# Surrogate-model predictions for known or invented materials (not simulated directly)

crystal  method  remark  ideal work of separation with unrelaxed surfaces [J m⁻²]
hafnium silicate/ZnW interface, interfacial oxygen 2 nm⁻²  ML-DFT-r2SCAN  a learned potential made the glass  1.18
Co on amorphous HfSiO4  ML-DFT-r2SCAN  a learned potential made the glass  1.18
silica/PtAl interface  ML-DFT-r2SCAN  a learned potential made the glass  0.66
hafnium silicate/OsTc interface  ML-DFT-r2SCAN  a learned potential made the glass  1.40
hafnium oxide/largely disordered Zn3W interface  ML-DFT-r2SCAN  a learned potential made the glass  1.65
alumina/V3W interface, interfacial oxygen 4.5 nm⁻²  ML-DFT-r2SCAN  a learned potential made the glass  2.44
hafnium oxide/largely disordered Ta3Be interface  ML-DFT-r2SCAN  a learned potential made the glass  3.70
crystalline Ta3TlN4 on amorphous ZrO2  ML-DFT-r2SCAN  a learned potential made the glass  1.26
hafnium oxide/Cu3Fe interface, interfacial oxygen 4.5 nm⁻²  ML-DFT-r2SCAN  a learned potential made the glass  2.68
hafnium oxide/Os3Ta interface, interfacial oxygen 2 nm⁻²  ML-DFT-r2SCAN  a learned potential made the glass  2.94
alumina/crystalline Ru3Hf interface, interfacial oxygen 2 nm⁻²  ML-DFT-r2SCAN  a learned potential made the glass  2.87
crystalline AuRu on amorphous Al2O3 with 4.5 O/nm² between them  ML-DFT-r2SCAN  a learned potential made the glass  1.64
crystalline NiTaC2 on amorphous HfSiO4  ML-DFT-r2SCAN  a learned potential made the glass  1.08
Y3Mg on amorphous SiO2  ML-DFT-r2SCAN  a learned potential made the glass  3.14
zirconia/antimony interface  ML-DFT-r2SCAN  a learned potential made the glass  0.25
hafnium oxide/MoPb interface  ML-DFT-r2SCAN  a learned potential made the glass  0.31
alumina/crystalline Be3Ta interface  ML-DFT-r2SCAN  a learned potential made the glass  3.10
crystalline W3Ru on amorphous HfSiO4  ML-DFT-r2SCAN  a learned potential made the glass  1.83
zirconia/VPt interface  ML-DFT-r2SCAN  a learned potential made the glass  3.09
alumina/barium monosilicide interface  ML-DFT-r2SCAN  a learned potential made the glass  1.77
zirconia/crystalline Cd3Ta interface  ML-DFT-r2SCAN  a learned potential made the glass  1.80
crystalline HfW on amorphous Al2O3 with 4.5 O/nm² between them  ML-DFT-r2SCAN  a learned potential made the glass  2.90
silica/trinickel aluminide interface  ML-DFT-r2SCAN  a learned potential made the glass  0.72
Zr on amorphous Al2O3 with 4.5 O/nm² between them  ML-DFT-r2SCAN  a learned potential made the glass  2.91
alumina/largely disordered Y3Mg interface, interfacial oxygen 7 nm⁻²  ML-DFT-r2SCAN  a learned potential made the glass  3.07
zirconia/Hf3Mn interface  ML-DFT-r2SCAN  a learned potential made the glass  4.28
hafnium silicate/Sb3V interface  ML-DFT-r2SCAN  a learned potential made the glass  0.19
zirconia/BeHf interface  ML-DFT-r2SCAN  a learned potential made the glass  4.29
crystalline MoTaC2 on amorphous Al2O3  ML-DFT-r2SCAN  a learned potential made the glass  1.16
largely disordered Ca3Ba on amorphous Al2O3 with 4.5 O/nm² between them  ML-DFT-r2SCAN  a learned potential made the glass  2.57
hafnium oxide/AlV interface, interfacial oxygen 2 nm⁻²  ML-DFT-r2SCAN  a learned potential made the glass  2.58
zirconia/tungsten interface  ML-DFT-r2SCAN  a learned potential made the glass  3.20